Approximate values from a learned model for materials that may not exist (not simulated directly):

[ML-HSE06 hybrid DFT] TlSb₂Te₄Br(201̄) surface (space group C2/m), from the bulk band edges: ionization energy = 5.13 eV
[ML-HSE06 hybrid DFT] C₆H₅AlO₆P₂(010) surface (space group P2/c), from the bulk band edges: ionization energy = 7.38 eV
[ML-HSE06 hybrid DFT] ErYO₂(SeO₄) (space group P2₁/m), (001) face, from the bulk band edges (remark: 4f levels left out): ionization energy = 7.85 eV
[ML-HSE06 hybrid DFT] Ac₂O₂(CN₂) (space group P3̄m1), (0001) face, from the bulk band edges: ionization energy = 5.80 eV
[ML-HSE06 hybrid DFT] InHo₃O₆(011) surface (space group P1̄), from the bulk band edges (remark: 4f levels left out): ionization energy = 7.00 eV
[ML-r²SCAN+rVV10] Ba5As3C (space group I4/mcm), (310) surface, from the bulk band edges: ionization energy = 2.58 eV
[ML-r2SCAN meta-GGA] SiO2 (space group P41212), (101) surface, from the bulk band edges: ionization energy = 9.04 eV
[ML-r2SCAN meta-GGA] C16H19ClO2S (space group P-1), (010) surface, from the bulk band edges: ionization energy = 5.28 eV
[ML-HSE06 hybrid DFT] Ra₆Te₂Se₃O(112̄) surface (space group C2/m), from the bulk band edges: ionization energy = 4.44 eV
[ML-r²SCAN+rVV10] MgY₂Te₂Se₂(111) surface (space group P2/m), from the bulk band edges: ionization energy = 5.30 eV
[ML-r2SCAN meta-GGA] Mg₂BeO₃(110) surface (space group Pmn2₁), from the bulk band edges: ionization energy = 5.75 eV
[ML-HSE06 hybrid DFT] CaGeO3 (space group Pnma), (112) surface, from the bulk band edges: ionization energy = 8.12 eV
[ML-r²SCAN+U] Y₅As₂O₁₀Cl(100) surface (space group C2/m), from the bulk band edges: ionization energy = 6.14 eV
[ML-r2SCAN meta-GGA] Li₅OsO₅(111̄) surface (space group C2/m), from the bulk band edges: ionization energy = 3.85 eV
[ML-r2SCAN meta-GGA] LaLu₃O₆(111) surface (space group Ia3̄), from the bulk band edges: ionization energy = 5.58 eV
[ML-r2SCAN meta-GGA] CdSi₂O₅(011) surface (space group P1̄), from the bulk band edges: ionization energy = 7.69 eV
[ML-HSE06 hybrid DFT] MgSe(112̄0) surface (space group R3m), from the bulk band edges: ionization energy = 6.90 eV
[ML-r2SCAN meta-GGA] Y₂N₄O₁₃(010) surface (space group C222₁), from the bulk band edges: ionization energy = 8.81 eV
[ML-r²SCAN+rVV10] SrW6O12 (space group R-3), (0001) surface, from the bulk band edges: ionization energy = 4.41 eV
[ML-r2SCAN meta-GGA] Li3BO3 (space group P21/c), (111) surface, from the bulk band edges: ionization energy = 5.44 eV
[ML-HSE06 hybrid DFT] NdLaO₃(101) surface (space group Pnma), from the bulk band edges (remark: 4f levels left out): ionization energy = 5.15 eV
[ML-HSE06 hybrid DFT] SrTi2Se3O12 (space group R32), (10-14) surface, from the bulk band edges: ionization energy = 7.92 eV
[ML-r²SCAN+U] CsZnF3 (space group R-3m), (01-12) surface, from the bulk band edges: ionization energy = 6.85 eV
[ML-r2SCAN meta-GGA] Sr₄MgO₅(110) surface (space group I4/m), from the bulk band edges: ionization energy = 3.67 eV